compound	symmetry	method	least unscreened plasma energy over polarisations [eV]
AlAu₂Ca₂	C2/m	ML-r2SCAN meta-GGA	2.70